Y4PdZn in P21/m by ML-r2SCAN meta-GGA -> real part of the dielectric function at 633 nm -4.4
tetragonal Y2MgPd4Al3 in P-4m2 by ML-r2SCAN meta-GGA -> real part of the dielectric function at 633 nm -10.0
tetragonal Ba2Al12Ga12Co13Ru3 in I4/mmm by ML-r2SCAN meta-GGA -> real part of the dielectric function at 633 nm 2.3
orthorhombic Zr2Al7 in Pbam by ML-r2SCAN meta-GGA -> real part of the dielectric function at 633 nm 0.4